Tl(0001)/Sr-terminated SrZrO3(101) (orthorhombic perovskite type)
functional: ML-r2SCAN+rVV10
remark: this method failed a lab check
contact angle: 75 degrees

monoclinic Rh2Zr5 (C2/c, monoclinic)
functional: ML-r2SCAN meta-GGA
plasmonic quality −ε1/ε2 at 633 nm: 0.07

rhombohedral As4C3O3Zr10 (R-3m, rhombohedral)
functional: ML-r2SCAN meta-GGA
Debye temperature: 496 K

monoclinic Ca2GaO6Ta (C2/m, monoclinic)
functional: ML-HSE06 hybrid DFT
reflectance below the gap: 0.109

Sr2FeTaO6 (Fm-3m)
functional: ML-HSE06 hybrid DFT
refractive index: 2.11

PuGe2O6 (C2/m)
functional: ML-r2SCAN shifted to the HSE06 gap
birefringence at 589 nm: 0.083

rhombohedral ordered K0.625Na0.375Cl (R-3m, rhombohedral)
functional: ML-r2SCAN + spin-orbit coupling
r2SCAN gap with the coupling: 5.86 eV

orthorhombic K2Se3 (dipotassium triselenide) (Cmc21, orthorhombic)
functional: ML-r2SCAN+rVV10 shifted to the HSE06 gap
refractive index at 589 nm (along c): 2.84